{"formula": "RuMn6Mg4As6", "sg": "Im-3m", "xc": "ML-DFT-r2SCAN", "shear modulus G [GPa]": 45.1}
{"formula": "Mg4Sc5C", "sg": "P4/mmm", "xc": "ML-DFT-r2SCAN", "shear modulus G [GPa]": 38.6}
{"formula": "Bi3Sn2Sc", "sg": "P-3m1", "xc": "ML-r2SCAN+rVV10", "shear modulus G [GPa]": 19.2}
{"formula": "TiLa3P6O24", "sg": "P1", "xc": "ML-r2SCAN+U", "shear modulus G [GPa]": 21.5}
{"formula": "Ni2PtSi", "sg": "P4/mmm", "xc": "ML-DFT-r2SCAN", "shear modulus G [GPa]": 105}
{"formula": "MnNiPbC", "sg": "P-3m1", "xc": "ML-DFT-PBEsol", "shear modulus G [GPa]": 42.8}
{"formula": "Mn2VAs", "sg": "Fm-3m", "xc": "ML-DFT-r2SCAN", "shear modulus G [GPa]": 45.6}
{"formula": "MnIn17Ga18As35Se", "sg": "P-1", "xc": "ML-r2SCAN+rVV10", "shear modulus G [GPa]": 34.7}
{"formula": "Fe2Sc6ON", "sg": "Fm-3m", "xc": "ML-DFT-r2SCAN", "shear modulus G [GPa]": 73}
{"formula": "V2Cd2SrO8", "sg": "I4_1/acd", "xc": "ML-r2SCAN+U", "shear modulus G [GPa]": 37.2}
{"formula": "MgCd(CO2)4·2H2O", "sg": "C2/c", "xc": "ML-DFT-r2SCAN", "shear modulus G [GPa]": 17.1}
{"formula": "BiTa2Se2", "sg": "P2_1/m", "xc": "ML-r2SCAN+rVV10", "shear modulus G [GPa]": 39.0}
{"formula": "RbBiF4", "sg": "Ama2", "xc": "ML-r2SCAN+rVV10", "shear modulus G [GPa]": 17.6}
{"formula": "Cr2Co", "sg": "Pnnm", "xc": "ML-r2SCAN+rVV10", "shear modulus G [GPa]": 102}
{"formula": "Pd3Ag4Ga6InAl3Y8", "sg": "I4/mmm", "xc": "ML-DFT-r2SCAN", "shear modulus G [GPa]": 47.4}
{"formula": "SrRbBr3", "sg": "Cmcm", "xc": "ML-r2SCAN+rVV10", "shear modulus G [GPa]": 8.2}
{"formula": "Au3NiCu9Co2", "sg": "Pmmn", "xc": "ML-DFT-r2SCAN", "shear modulus G [GPa]": 52}
{"formula": "La2IrPt3Ga4", "sg": "P-4m2", "xc": "ML-DFT-r2SCAN", "shear modulus G [GPa]": 33.1}
{"formula": "Nb4Fe3Ru", "sg": "P4/mmm", "xc": "ML-DFT-r2SCAN", "shear modulus G [GPa]": 66}
{"formula": "Cu12Ru4Ce3", "sg": "P6_3/mmc", "xc": "ML-DFT-r2SCAN", "shear modulus G [GPa]": 50}
{"formula": "CaB2S4", "sg": "Cc", "xc": "ML-r2SCAN+rVV10", "shear modulus G [GPa]": 22.2}
{"formula": "InAgF6", "sg": "R-3", "xc": "ML-DFT-r2SCAN", "shear modulus G [GPa]": 22.3}
{"formula": "Ba2ScCdSb4", "sg": "I4/mmm", "xc": "ML-r2SCAN+rVV10", "shear modulus G [GPa]": 25.6}
{"formula": "FeBa2TlO5", "sg": "C2/c", "xc": "ML-r2SCAN+U", "shear modulus G [GPa]": 35.1}